Machine-learning estimates, not calculations

1. zinc-blende gallium monophosphide (F-43m), B(Ga)–Vac(Ga) complex: ML-estimated HSE06 hybrid DFT (remark: shallow levels aren't counted) ε(−1/−2) − Ev 0.82 eV